Estimated by a model fitted to DFT

| formula | space group | case | theory | remark | result |
|---|---|---|---|---|---|
| polar orthorhombic HfO2 | Pca21 | C_O-Li_i associate | ML-predicted hybrid DFT (HSE06) | shallow levels aren't counted | E(+1/+3) - E_VBM 2.77 eV |
| wurtzite AlN | P63mc | Al on N's site next to Ca on Al's site | ML-estimated hybrid DFT (HSE06) | shallow levels aren't counted | E(+1/+3) - E_VBM 2.65 eV |
| α-Al2O3 | R-3c | Ca_Al-Li_Al associate | estimated hybrid DFT (HSE06) | shallow levels aren't counted | E(+1/+2) - E_VBM 0.4 eV |
| hafnon (HfSiO4) | - | N_O-P_O associate | ML-hybrid DFT (HSE06) | shallow levels aren't counted | E(-2/0) - E_VBM 3.87 eV |
| rhombohedral LaAlO3 | R-3c | Si on La's site next to Sr on Al's site | surrogate hybrid DFT (HSE06) | shallow levels aren't counted | E(0/+1) - E_VBM 0.89 eV |
| C-type Sc2O3 | - | Nb_Sc-W_Sc associate | ML-hybrid DFT (HSE06) | shallow levels aren't counted | E(+1/+2) - E_VBM 3.91 eV |
| beta-Ga2O3 | C2/m | Sc on Ga's site next to Zn on Ga's site | estimated hybrid DFT (HSE06) | shallow levels aren't counted | E(-1/0) - E_VBM 0.98 eV |
| baddeleyite (ZrO2) | - | Hf_Zr-S_O associate | ML-hybrid DFT (HSE06) | shallow levels aren't counted | E(+2/+4) - E_VBM 1.41 eV |
| ordered Hf0.5Zr0.5O2 | Pc | Zr_O-O_i associate, an ordered alloy | ML-predicted hybrid DFT (HSE06) | shallow levels aren't counted | E(-3/-2) - E_VBM 5.09 eV |
| α-quartz SiO2 | - | N_O-Na_Si associate | estimated hybrid DFT (HSE06) | shallow levels aren't counted | E(-2/-1) - E_VBM 4.41 eV |
| A-La2O3 | - | Si_La-H_i associate | ML-hybrid DFT (HSE06) | shallow levels aren't counted | E(-2/0) - E_VBM 4.91 eV |
| BN | F-43m | Ge on B's site next to Ti on B's site | surrogate hybrid DFT (HSE06) | shallow levels aren't counted | E(-2/-1) - E_VBM 5.73 eV |
| diamond cubic Si | - | Co_i-Li_i associate | ML-hybrid DFT (HSE06) | shallow levels aren't counted | E(+1/+2) - E_VBM 0.68 eV |
| zinc blende Si0.5Ge0.5 | - | P_Si-Cr_i associate, an ordered alloy | surrogate hybrid DFT (HSE06) | shallow levels aren't counted | E(0/+1) - E_VBM 0.96 eV |
| C-type Y2O3 | - | Sn_Y-Fe_i associate | estimated hybrid DFT (HSE06) | shallow levels aren't counted | E(-3/-2) - E_VBM 5.42 eV |
| sinoite (Si2N2O) | - | Al_Si-Cl_i associate | ML-hybrid DFT (HSE06) | shallow levels aren't counted | E(0/+1) - E_VBM 0.16 eV |
| InGaZnO4 | P2/m | Hf_In-Sr_In associate, an ordered alloy | estimated hybrid DFT (HSE06) | shallow levels aren't counted | E(0/+1) - E_VBM 0.2 eV |
| wurtzite GaN | P63mc | Li_Ga-Cr_i associate | estimated hybrid DFT (HSE06) | shallow levels aren't counted | E(0/+1) - E_VBM 1.36 eV |
| zinc blende InP | - | Cl_P-Cu_i associate | ML-estimated hybrid DFT (HSE06) | shallow levels aren't counted | E(+1/+3) - E_VBM 0.69 eV |
| diamond (C) | - | Pt_C-Sn_C associate | ML-hybrid DFT (HSE06) | shallow levels aren't counted | E(-1/0) - E_VBM 3.23 eV |
| diamond-cubic Ge | Fd-3m | Sn_Ge-Fe_i associate | ML-hybrid DFT (HSE06) | shallow levels aren't counted | E(0/+1) - E_VBM 0.51 eV |
| B4 ZnO | - | Ge_Zn-Y_Zn associate | estimated hybrid DFT (HSE06) | shallow levels aren't counted | E(+1/+3) - E_VBM 1.91 eV |
| 4H-SiC | - | Cl_C-Ti_Si associate | ML-hybrid DFT (HSE06) | shallow levels aren't counted | E(0/+1) - E_VBM 2.64 eV |
| rutile SnO2 | - | In_Sn-Na_Sn associate | ML-predicted hybrid DFT (HSE06) | shallow levels aren't counted | E(-1/0) - E_VBM 1.01 eV |
| rutile TiO2 | P42/mnm | Be on Ti's site next to Zr on Ti's site | ML-hybrid DFT (HSE06) | shallow levels aren't counted | E(-2/0) - E_VBM 0.69 eV |
| alpha-SnO | - | interstitial copper paired with interstitial vanadium | ML-predicted hybrid DFT (HSE06) | shallow levels aren't counted | E(+3/+4) - E_VBM 0.17 eV |